Output of a DFT surrogate for possibly hypothetical materials (not calculations)

amorphous LaAlON (23.3 at.% La, 20.7 at.% Al, 35.8 at.% O and 20.1 at.% N); ML-r²SCAN+rVV10 (remark: a learned potential made the glass); energy of formation -2.71 eV per atom
amorphous P70H30 at 1.738 g/cm³; ML-r²SCAN+rVV10 (remark: a learned potential made the glass); energy of formation 0.12 eV per atom
amorphous indium silicon aluminum yttrium oxide (In0.59Si0.23Al0.15Y0.03O1.615); ML-r²SCAN+rVV10 (remark: a learned potential made the glass); energy of formation -2.35 eV per atom
amorphous SiSrYON (31.8 at.% Si, 3.4 at.% Sr, 2.7 at.% Y, 44.1 at.% O and 18 at.% N); ML-r²SCAN+rVV10 (remark: a learned potential made the glass); energy of formation -2.45 eV per atom
amorphous Ge-Ba-Sn-Si (31 at.% Ba, 22 at.% Sn and 14 at.% Si, balance Ge); ML-r²SCAN+rVV10 (remark: a learned potential made the glass); energy of formation -0.36 eV per atom
amorphous Ni3S; ML-r2SCAN meta-GGA (remark: a learned potential made the glass); energy of formation -0.20 eV per atom
amorphous silicon germanium phosphorus oxide (Si0.63Ge0.23P0.14O2.07); ML-r²SCAN+rVV10 (remark: a learned potential made the glass); energy of formation -2.57 eV per atom
amorphous Ag20Sn80; ML-r²SCAN+rVV10 (remark: a learned potential made the glass); energy of formation 0.14 eV per atom
amorphous Al58Hf27Ti15 oxide; ML-r²SCAN+rVV10 (remark: a learned potential made the glass); energy of formation -3.39 eV per atom
amorphous Zr67Co33 oxide; ML-r²SCAN+rVV10 (remark: a learned potential made the glass); energy of formation -3.18 eV per atom
amorphous Hf49Zr26Y25 oxynitride with 49% N; ML-r²SCAN+rVV10 (remark: a learned potential made the glass); energy of formation -2.73 eV per atom
amorphous SiTaYON (17.6 at.% Si, 9.5 at.% Ta, 8.1 at.% Y, 51.8 at.% O and 12.9 at.% N); ML-r²SCAN+rVV10 (remark: a learned potential made the glass); energy of formation -2.79 eV per atom